Estimates from a network trained on simulations for known or invented materials:

| crystal | symmetry | case | theory | remark | result |
|---|---|---|---|---|---|
| GaP/In0.25Ga0.75P on GaAs(001) | - | - | ML-HSE06 + spin-orbit coupling | this method failed a lab check | hole barrier from the first layer into the second 0.10 eV |
| CuVTi | P4/nmm, tetragonal | (1 1 1) face | ML-r2SCAN | - | adsorption energy of H by r2SCAN -1.10 eV |